{"formula": "tetragonal AgN₂V", "sg": "I4̄2d", "case": "(101) surface plane", "xc": "ML-r2SCAN meta-GGA", "ionization potential [eV]": 5.28}
{"formula": "amorphous W61Zr26Mo13", "xc": "ML-r2SCAN meta-GGA", "remark": "a learned potential made the glass", "formation energy [eV/atom]": 0.32}